{"formula": "LiTa3O8", "sg": "Cmcm", "case": "tungsten at the tantalum position", "xc": "ML-HSE06 hybrid DFT", "remark": "further charges may be stable", "(+/0) CTL above the VBM [eV]": 3.7}